Machine-learning estimates, not calculations

With estimated r2SCAN+rVV10, we obtain for P63/mmc V2AlC(0001) on Ia-3 Lu2O3(100) (remark: this method failed a lab check: work of separation) an interfacial work of separation of 1.87 J m⁻².

Calculations on hexagonal Co (0001)/Fe4N (111) with estimated r2SCAN+rVV10 yield an interfacial work of separation of 5.13 J m⁻².

Calculations on F-43m AlAs(110) on Pm-3m CsCl(100) with estimated r2SCAN+rVV10 yield an interfacial work of separation of 0.72 J m⁻².

Calculations on LiGaO2 (100) (β-NaFeO2 structure) covered by TiN (001) with estimated r2SCAN+rVV10 (remark: this method failed a lab check: a work of adhesion's change between two substrates) yield an interfacial work of separation of 1.69 J m⁻².

Calculations on Ti2GaC (0001)/SrMnO3 (111) with estimated r2SCAN+rVV10 (remark: this method failed a lab check: work of separation) yield an interfacial work of separation of 4.78 J m⁻².

With estimated r2SCAN+rVV10, we obtain for WB2 (0001)/SrSn (010) an interfacial work of separation of 1.86 J m⁻².

With estimated r2SCAN+rVV10, we obtain for hexagonal La (0001)/TiSb2 (112) an interfacial work of separation of 2.33 J m⁻².

With estimated r2SCAN+rVV10, we obtain for YB2 (11-20)/Ni2Si (101) an interfacial work of separation of 3.4 J m⁻².

Calculations on Pm-3m CoAl(100) on P4/mmm TiAl(110) with estimated r2SCAN+rVV10 yield an interfacial work of separation of 6.61 J m⁻².

With estimated r2SCAN+rVV10, we obtain for CoAl (100)/Co2MnSi (211) an interfacial work of separation of 4.81 J m⁻².

With estimated r2SCAN+rVV10, we obtain for SrGa4 (112)/YZn (100) an interfacial work of separation of 2.06 J m⁻².

Calculations on TaB (001)/hexagonal NbN (10-12) with estimated r2SCAN+rVV10 yield an interfacial work of separation of 4.6 J m⁻².

With estimated r2SCAN+rVV10, we obtain for MoN (10-10)/Os (0001) an interfacial work of separation of 4.22 J m⁻².

With estimated r2SCAN+rVV10, we obtain for Zr (0001)/CsCl (110) (remark: this method failed a lab check: work of separation) an interfacial work of separation of 0.65 J m⁻².

With estimated r2SCAN+rVV10, we obtain for I4/mmm Y2BiO2(103) on Fm-3m Ag(100) an interfacial work of separation of 1.26 J m⁻².

With estimated r2SCAN+rVV10, we obtain for TmAu (111)/Cs2PtC2 (10-10) (remark: this method failed a lab check: work of separation) an interfacial work of separation of 0.55 J m⁻².

With estimated r2SCAN+rVV10, we obtain for tetragonal MoO2 (001)/NdN (100) (remark: this method failed a lab check: work of separation) an interfacial work of separation of 2.55 J m⁻².

With estimated r2SCAN+rVV10, we obtain for LuVO4 (100)/Zr3GeO8 (101) an interfacial work of separation of 1.22 J m⁻².

With estimated r2SCAN+rVV10, we obtain for TiSi2 (021) [Cmcm]/fcc Co (110) an interfacial work of separation of 4.18 J m⁻².

Calculations on CoSn2 (101)/YCu5 (10-10) with estimated r2SCAN+rVV10 yield an interfacial work of separation of 2.3 J m⁻².

Calculations on Zr2Se (100)/MnPd (110) with estimated r2SCAN+rVV10 yield an interfacial work of separation of 2.37 J m⁻².

Calculations on TiO (20-1)/hexagonal Co (0001) with estimated r2SCAN+rVV10 yield an interfacial work of separation of 3.49 J m⁻².

Calculations on TaNi2 (112)/AgGaTe2 (110) with estimated r2SCAN+rVV10 (remark: this method failed a lab check: work of separation) yield an interfacial work of separation of 2.16 J m⁻².

With estimated r2SCAN+rVV10, we obtain for Ta2C (01-11)/InTe (100) an interfacial work of separation of 1.87 J m⁻².

With estimated r2SCAN+rVV10, we obtain for Cu (100)/Ba2MgWO6 (100) (remark: this method failed a lab check: work of separation) an interfacial work of separation of 1.23 J m⁻².

Calculations on TiIr3 (111)/NbRh3 (100) with estimated r2SCAN+rVV10 yield an interfacial work of separation of 5.53 J m⁻².

With estimated r2SCAN+rVV10, we obtain for P63/mmc AlTi4N3(0001) on P63mc CdBr2(0001) (remark: this method failed a lab check: work of separation) an interfacial work of separation of 1.58 J m⁻².

Calculations on LiPd (0001)/V3Sb (111) with estimated r2SCAN+rVV10 yield an interfacial work of separation of 3.52 J m⁻².

Calculations on YNi2 (111)/CrO2 (110) with estimated r2SCAN+rVV10 yield an interfacial work of separation of 3.43 J m⁻².

With estimated r2SCAN+rVV10, we obtain for Pm-3m PrMg(111) on Fm-3m VN(100) an interfacial work of separation of 1.98 J m⁻².

With estimated r2SCAN+rVV10, we obtain for TiSi2 (111) (C54 structure) covered by Ag (001) (remark: this method has passed no lab check, and failed one on pairs that react) an interfacial work of separation of 1.78 J m⁻².

With estimated r2SCAN+rVV10, we obtain for Y-terminated YB2 (11−21) (aluminium diboride structure) covered by Ta (110) (remark: this method has passed no lab check, and failed one on pairs that react) an interfacial work of separation of 2.32 J m⁻².